Machine-learning estimates, not calculations

Compound & Symmetry & System & Method & Result \\
\hline
LaAlO3 & R-3c & interstitial Si diffusion, rhombohedral, charge 0 & ML-predicted r2SCAN & migration enthalpy 1.35 eV \\
SiC & F-43m & As migration by the interstitial mechanism, 3C, charge -1 & surrogate r2SCAN & kinetic barrier to long-range diffusion 1.89 eV \\